Properties predicted by machine learning for real and hypothetical materials.

1. Al2Te2S in Imm2: ML-r2SCAN bulk modulus K 27.1 GPa
2. RaSnTeO6 in P312, (11-20) surface plane, from the bulk band edges: ML-HSE06 ionization potential (IP) 8.39 eV